Properties predicted by machine learning (not simulated directly):

According to ML-DFT-r2SCAN, rhombohedral SrPt2As (strontium platinum arsenide) (R-3m, no. 166) has a room-temperature resistivity of 29.0 uOhm cm.

At the ML-r²SCAN+rVV10 level, Au(001)/Sc-terminated ScB2(0001) (remark: this method failed a lab check) shows a work of interfacial separation per unit area of 4.05 J/m2.

At the ML-r²SCAN+rVV10 level, a-Sc13Al11.6Hf11.6Sr10.2O19.2N34.2 (remark: a learned potential made the glass) shows a formation energy of -2.23 eV per atom.

At the ML-DFT-r2SCAN level, the a-Al2O3/BeTi interface, with 4.5 O/nm² at the interface (remark: a learned potential made the glass) shows a rigid work of separation of 2.83 J/m2.

According to ML-DFT-r2SCAN, the (100) surface of Li2CdSnS4 (C2) has a γ_surf of 0.44 J/m2.

According to ML-r²SCAN+rVV10 with HSE06 band edges, Pnnm Bi2O2S(110) on P63/mmc KInSe2(0001) has a valence band offset (Bi2O2S relative to KInSe2) of -0.68 eV.

According to ML-r²SCAN+rVV10 with HSE06 band edges, I4/mcm W5Si3(110) on Fm-3m SrO(100), fit 2 (remark: this method failed a lab check) has an Ec − EF at the interface of 1.14 eV.

At the ML-r²SCAN with HSE06 band edges level, a manganese substitutional on silver in monoclinic CaAgScS3 (calcium silver scandium sulfide) (P2_1/m, no. 11) (remark: further charges may be stable) shows a (+1/0) level relative to the valence band maximum of 1.19 eV.

At the ML-DFT-r2SCAN level, a pair of Ge_Pd and Pd_Ge antisite defects in orthorhombic YPdGe3 (yttrium palladium germanide) (Cmmm, no. 65) (charge: 0) shows an antisite pair formation energy (nearby sites) of 1.02 eV.

At the ML-DFT-r2SCAN level, monoclinic LaNd3Ag4S (lanthanum neodymium silver sulfide) (P2_1/c, no. 14) shows a ħω_p (r²SCAN) of 2.26 eV.

According to ML-DFT-r2SCAN, Ca2ScNbO6 (C2/m) has a shear modulus μ of 90 GPa.

At the ML-HSE06 with spin–orbit coupling level, InP/In0.3125Ga0.6875As0.8125P0.1875 on GaSb(001) (remark: this method failed a lab check) shows a valence band offset (InP relative to In0.3125Ga0.6875As0.8125P0.1875) of -0.46 eV.

At the ML-DFT-r2SCAN level, a (100) slab of tetragonal lutetium thiophosphate (I-4, no. 82) shows an ionization potential (IP) of 6.60 eV.

At the ML model of a dielectric-dependent hybrid with spin–orbit coupling level, the junction between PbTiO3 and K0.5Ag0.5TaO3 (substrate: SrSnO3(001)) (remark: this method failed a lab check) shows a conduction band offset (K0.5Ag0.5TaO3 relative to PbTiO3) of 0.34 eV.

At the ML-r²SCAN0 level, monoclinic Bi3FeO7 (bismuth iron oxide) (P2_1, no. 4) shows an ion-clamped dielectric constant of 6.34.

At the ML-r²SCAN+U and r²SCAN+U+rVV10 level, triclinic Pb3ZrO5 (lead zirconium oxide) (P-1, no. 2) shows a static dielectric constant of 24.2.

At the ML-r²SCAN+D3 level, amorphous gallium-silicon-selenium-sulfur (15 at.% Ga, 4 at.% Si, 16 at.% Se and 65 at.% S) (remark: a learned potential made the glass) shows a formation energy of -0.23 eV per atom.

At the ML-DFT-r2SCAN level, Pd2B on AlP(001) shows an interfacial energy per unit area (γ_int) of 0.65 J/m2.

According to ML-DFT-r2SCAN, monoclinic Li4Sr3Si2N6 (C2/m, no. 12) has a hole mass of 1.26 m_0.

According to ML-r²SCAN+rVV10, P-4m2 InGaAs2(100) [zincblende (110)] on I-42d CuAlS2(110) (remark: this method failed a lab check) has an interface separation energy of 0.62 J/m2.

According to ML-r²SCAN+rVV10, amorphous Hf86Sc14 oxide (remark: a learned potential made the glass) has a density of 8.86 g cm⁻³.

At the ML-DFT-r2SCAN level, trigonal KPtAtO6 (P312, no. 149) shows a predicted electronic band gap of 1.09 eV.

According to ML-r²SCAN+rVV10, the Fm-3m NaBr(100)/R-3 MgPdF6(01-12) interface (remark: this method failed a lab check) has an interface separation energy of 0.34 J/m2.

According to ML-DFT-r2SCAN, triclinic La2CuSi3SbAu3 (P1, no. 1) has a shear modulus μ of 42.4 GPa.

According to ML-PBEsol+U, triclinic Ge3MoO6 (P-1, no. 2) has an ion-clamped dielectric constant of 4.74.

At the ML model of an optimally tuned hybrid with spin-orbit coupling level, monoclinic Rb2Cr4BiSbO16 (P2_1/c, no. 14) shows a predicted electronic band gap of 3.77 eV.

According to ML-DFT-HSE06, cubic Mg4P6ON12 (I-43m, no. 217) has an ion-clamped dielectric constant of 3.57.

According to an ML model of a dielectric-dependent hybrid with spin–orbit coupling, the junction between PbHf0.25Ti0.75O3 and LaScO3 (substrate: SrTiO3(001)) (remark: this method failed a lab check) has a valence band offset (PbHf0.25Ti0.75O3 relative to LaScO3) of 1.00 eV.

At the ML-DFT-r2SCAN level, the a-ZrO2/crystalline TiHfC2 interface (remark: a learned potential made the glass) shows a rigid work of separation of 2.00 J/m2.

According to ML-DFT-r2SCAN, a (001) slab of monoclinic AgSb3S5 (C2/m, no. 12) (from the bulk band edges) has an ionization potential (IP) of 5.01 eV.

At the ML-DFT-HSE06 level, a (110) slab of tetragonal Ba2CaSO6 (I4/m, no. 87) (from the bulk band edges) shows an ionization potential (IP) of 4.93 eV.

According to ML-DFT-r2SCAN, triclinic C11H13N3O9Zn (P-1, no. 2) has an isotropic average of the lattice thermal conductivity tensor at 300 K without isotopic disorder (phonon Boltzmann equation, r2SCAN meta-GGA) of 1.85 W m-1 K-1.